Machine-learning estimates, not calculations

1. La(001) on BaO(110) (rock salt structure): ML-predicted r²SCAN+rVV10 (remark: this method failed a lab check: a work of adhesion's change between two substrates) W$_{sep}$ 1.44 J m-2
2. F-43m InP(110) on Imma NiFe2O4(100) [spinel (110)]: ML-predicted r²SCAN+rVV10 W$_{sep}$ 1.42 J m-2
3. cubic NaCl(100) with a cubic SmRh(100) overlayer: ML-predicted r²SCAN+rVV10 (remark: this method failed a lab check: work of separation) W$_{sep}$ 0.62 J m-2
4. trigonal SrZn$_2$P$_2$(0001) with a rhombohedral Ba$_2$NF(0001) overlayer: ML-predicted r²SCAN+rVV10 W$_{sep}$ 0.82 J m-2
5. cubic LiZnN(110) with a cubic Ag(111) overlayer: ML-predicted r²SCAN+rVV10 (remark: this method failed a lab check: work of separation) W$_{sep}$ 1.26 J m-2
6. Fm-3m Au(111) on I4/mmm BaO2(001): ML-predicted r²SCAN+rVV10 (remark: this method failed a lab check: work of separation) W$_{sep}$ 0.73 J m-2
7. P63mc Ru7B3(10-10) on Pnma SrCaSi(100): ML-predicted r²SCAN+rVV10 (remark: this method failed a lab check: work of separation) W$_{sep}$ 2.61 J m-2
8. orthorhombic PtGe(001) with a tetragonal MoO$_2$(100) overlayer: ML-predicted r²SCAN+rVV10 W$_{sep}$ 0.89 J m-2
9. V-terminated V$_3$Si(001) (A15 type)–Bi(0001) interface: ML-predicted r²SCAN+rVV10 (remark: this method has passed no lab check, and failed one on pairs that react) W$_{sep}$ 1.78 J m-2
10. hexagonal AgCoO$_2$(0001) with a tetragonal RuO$_2$(100) overlayer: ML-predicted r²SCAN+rVV10 (remark: this method failed a lab check: work of separation) W$_{sep}$ 1.36 J m-2
11. Au(111) on HfO2(210) (polar orthorhombic hafnia structure): ML-predicted r²SCAN+rVV10 (remark: this method failed a lab check: a work of adhesion's change between two substrates) W$_{sep}$ 0.88 J m-2
12. orthorhombic TaNi$_3$(001) with a hexagonal TaGe$_2$(0001) overlayer: ML-predicted r²SCAN+rVV10 W$_{sep}$ 4.35 J m-2
13. Fdd2 Ag2O3(010) on F-43m ZnS(110): ML-predicted r²SCAN+rVV10 W$_{sep}$ 2.22 J m-2
14. cubic SnTe(111) with a tetragonal Y$_2$BiO$_2$(001) overlayer: ML-predicted r²SCAN+rVV10 (remark: this method failed a lab check: work of separation) W$_{sep}$ 1.99 J m-2
15. cubic Nb$_3$Ge(111) with a hexagonal Co(0001) overlayer: ML-predicted r²SCAN+rVV10 W$_{sep}$ 3.64 J m-2
16. cubic ZrB$_{12}$(100) with a hexagonal Ru(10-10) overlayer: ML-predicted r²SCAN+rVV10 W$_{sep}$ 4.73 J m-2
17. trigonal TiSe$_2$(0001) with a trigonal Ag$_2$F(01-11) overlayer: ML-predicted r²SCAN+rVV10 W$_{sep}$ 0.75 J m-2
18. cubic Ge(100) with an orthorhombic CoB(210) overlayer: ML-predicted r²SCAN+rVV10 (remark: this method failed a lab check: work of separation) W$_{sep}$ 2.73 J m-2
19. orthorhombic BaPd(010) with a TaN(11-20) (P-62m) overlayer: ML-predicted r²SCAN+rVV10 W$_{sep}$ 1.6 J m-2
20. rhombohedral NaLuS$_2$(10-14) with an orthorhombic Ni$_2$Ge(001) overlayer: ML-predicted r²SCAN+rVV10 (remark: this method failed a lab check: work of separation) W$_{sep}$ 1.75 J m-2
21. cubic TiIr$_3$(111) with an orthorhombic IrSi(010) overlayer: ML-predicted r²SCAN+rVV10 W$_{sep}$ 4.49 J m-2
22. orthorhombic Zr$_2$Se(100) with a cubic VIr$_3$(110) overlayer: ML-predicted r²SCAN+rVV10 W$_{sep}$ 3.79 J m-2
23. cubic HgF$_2$(110) with a trigonal Si$_3$N$_4$(10-10) overlayer: ML-predicted r²SCAN+rVV10 W$_{sep}$ 2.63 J m-2
24. cubic AuZn(110) with a cubic YRh$_2$(110) overlayer: ML-predicted r²SCAN+rVV10 W$_{sep}$ 3.24 J m-2